# ML estimates for possibly hypothetical materials (not first-principles results)

ML-DFT-r2SCAN run on Ag2NiVSe4 (#111) finished: total (electronic + ionic) dielectric constant = 7.9